TiB(101) on top of cubic ZnS(111)A
functional: ML-r2SCAN+rVV10
interface dipole Δ: -0.62 eV

Na₂ZnH₄ (I4/mmm)
functional: ML-r²SCAN
below-gap reflectance: 0.080

GeTe₂ (P6₃mc)
functional: ML-r2SCAN+rVV10
spectral extent of optical hyperbolicity: 0.000 eV

WSi₂(110) on top of hexagonal YSi₂(10-11)
functional: ML-r2SCAN+rVV10
minimum interfacial distance: 2.39 Å

TlAgSr₂Cl₆ (R3)
functional: ML-r2SCAN+rVV10
predicted direct band gap with SOC: 3.89 eV

NbNi2Te2S (P21/m)
functional: ML-r2SCAN+rVV10
interband ε2 at 1 eV: 11.1

KH₅P₂O₈ (C2/c)
functional: ML-r2SCAN with spin–orbit coupling
spin-splitting parameter α of the valence band: 0.0000 eV Å

SnPdSeO (P6/mmm)
functional: ML-r2SCAN+rVV10
net magnetic moment μ: 0.000 Bohr magnetons per atom

BaMg₂Pd₃ (P4/mmm)
functional: ML-r²SCAN
bulk modulus: 64 GPa

BaGe3O8 (R-3c)
functional: ML-r²SCAN
lattice contribution to the static dielectric constant: 8.6

CuRh5Au4 (P4/mmm)
functional: ML-r²SCAN
vm: 2.22 km/s

Ba₈Zn₄Fe₃Cu₃ (P2/m)
functional: ML-r2SCAN+rVV10
−ε′/ε″ (633 nm): 0.29

La(SH)3 (P63/m)
functional: ML-GGA-PBEsol
predicted minimum direct energy gap: 2.38 eV

CrFeIr₆ (P4/mmm)
functional: ML-r²SCAN
imaginary part of the dielectric constant at a wavelength of 633 nm: 42.8

Ba12SrIn3Ag5 (Pmmm)
functional: ML-r²SCAN
electronic density of states at the Fermi level N(EF): 0.85 per eV per atom

FrW₃I₃Cl₄ (P-31c)
functional: ML-r2SCAN+U+rVV10
predicted band gap with SOC: 2.86 eV

Ba₂RuWO₆ (I4/mmm), at 300 kelvin
functional: ML-r²SCAN
lattice thermal diffusivity: 2.72 mm²/s

ordered Mg₀.₅Zn₂.₅Pd (Pbam)
functional: ML-r²SCAN
interband ε2 at 3 eV: 10.0

Fe₄Co₆Si₃GeIr₂ (Cm)
functional: ML-r²SCAN
longitudinal speed of sound: 5.98 km/s

Bi₂Ga₂Lu₂O₉ (Pbam)
functional: ML-r2SCAN+U
me*[001]: 0.49 m₀

MgSnRuIr (F-43m)
functional: ML-r²SCAN
reflectance at 450 nm: 43.4 %

SrBa₄Co₂ (P-1)
functional: ML-r²SCAN
cohesive energy: 2.63 eV per atom

Co₉TlO₁₂(BO₃)₂ (P1)
functional: ML-r2SCAN+U
rate of change of the band gap with pressure: 7 meV/GPa

CaNb₁₂Al₃Au₅ (P2)
functional: ML-r²SCAN
spectral extent of optical hyperbolicity: 0.000 eV

C₇H₇NS₄W (P-1)
functional: ML-r²SCAN
lattice vibrational free energy at 298 K: 157 meV atom⁻¹

LiCrSnS4 (Imma)
functional: ML-r2SCAN shifted to the HSE06 gap
absorption threshold for vertical transitions at α = 10 μm⁻¹: 2.89 eV

Si₃₅P₃₇ (P-42m)
functional: ML-HSE
theoretical density: 2.33 g cm⁻³

fluorite-structured CaF₂(110)/Rh(111) interface
functional: ML-r2SCAN+rVV10
remark: this method failed a lab check
contact angle (CA): 141 degrees

Bi3P2Te2 (C2/m)
functional: ML-r2SCAN+rVV10
density of states at the Fermi level with spin-orbit coupling: 0.275 per eV per atom

Ga₀.₈₇₅In₀.₁₂₅As/In₀.₆₂₅Al₀.₃₇₅As₀.₈₁₂₅Sb₀.₁₈₇₅ heterostructure, (001) orientation, at the in-plane lattice constant of GaAs
functional: ML-HSE06 with spin–orbit coupling
predicted energy gap of In₀.₆₂₅Al₀.₃₇₅As₀.₈₁₂₅Sb₀.₁₈₇₅: 0.88 eV

CdAlSbTe (R3m), at 300 kelvin
functional: ML-r2SCAN+rVV10
median phonon group velocity (heat-carrying modes): 1.85 km/s

Ir₃Se₃S₂F₁₉ (I4₁/a)
functional: ML-r2SCAN+rVV10
formation enthalpy with spin-orbit coupling: -1.73 eV per atom